Crystal & Space group & System & Functional & Ionization energy [eV] \\
\hline
lanthanum(III) sulfide & No. 70 & (001) slab, from the bulk band edges & ML-HSE06 hybrid DFT & 5.71 \\
Ba20In4Bi6As7P3 & P212121 & (010) surface, from the bulk band edges & ML-HSE06 hybrid DFT & 3.20 \\